Machine-learning estimates, not calculations

| Formula | Space group | System | Method | Result |
|---|---|---|---|---|
| bixbyite In2O3 | - | Be on In's site next to P on In's site | ML-HSE06 | pair binding energy (Be_In(-1) + P_In(+2) → Be_In–P_In(+1)) 1.21 eV |
| β-Ga2O3 | - | Y-on-Ga substitution as a nearest neighbour of the Zn-on-Ga substitution | surrogate HSE06 | binding energy (positive if they attract) (Y_Ga(0) + Zn_Ga(0) → Y_Ga–Zn_Ga(0)) 0.09 eV |
| wurtzite ZnO | - | H_i-Zn_i complex | surrogate HSE06 | E_B (neutral) -0.23 eV |
| α-Al2O3 | R-3c | P at a site normally held by O adjacent to Be on the Al sublattice | surrogate HSE06 | E_B (neutral) 2.84 eV |
| Si-I | - | defect pair of interstitial vanadium and interstitial Ni | ML-estimated HSE | pair binding energy (positive = bound) for Ni$_\text{i}^{0}$ + vanadium$_\text{i}^{2+}$ → (Ni$_\text{i}$–vanadium$_\text{i}$)$^{2+}$ 0.19 eV |
| tetragonal GeO2 | - | In on Ge's site next to interstitial Na | surrogate HSE06 | binding energy (attraction positive) for In_Ge(0) + Na_i(+1) → In_Ge–Na_i(+1) 0.22 eV |
| 2H-WSe2 | P63/mmc, No. 194 | Zn atom occupying a W lattice site complexed with interstitial vanadium | ML-estimated HSE06 hybrid DFT | binding energy for neutral pair from neutral constituents (isolated defects minus complex) 3.24 eV |
| aluminum nitride AlN | - | vanadium at an interstitial site neighboring As on the N site | ML-estimated HSE06 | pair binding energy (isolated defects minus complex) for neutral pair from neutral constituents 0.61 eV |
| 4H-SiC | - | one Si atom in place of a host C atom as a nearest neighbour of the Mg-on-Si substitution | ML-predicted HSE06 | binding energy of the neutral pair 1.42 eV |
| diamond (C) | - | In on C's site next to interstitial C | ML-HSE06 | association energy for In_C(+1) + C_i(+1) → In_C–C_i(+2) 4.07 eV |
| wurtzite GaN | - | W at a site normally held by Ga in the first coordination shell of the Be_Ga substitutional defect | ML-estimated HSE06 | binding energy (positive if they attract) (Be_Ga(-1) + W_Ga(+1) → Be_Ga–W_Ga(0)) 0.59 eV |
| HfZrO4 | Pc | complex of Ag at a Hf site and substitutional La on the Hf sublattice, an ordered alloy | ML-predicted HSE06 | neutral complex dissociation energy 0.93 eV |